Calculated results with some random noise added

polar orthorhombic HfO2, Al_Hf-Sc_Hf complex by approximate HSE06 (remark: the host may rearrange around Al_Hf–Sc_Hf(0)) => binding energy (positive if they attract) (Al_Hf(0) + Sc_Hf(0) → Al_Hf–Sc_Hf(0)) 1.25 eV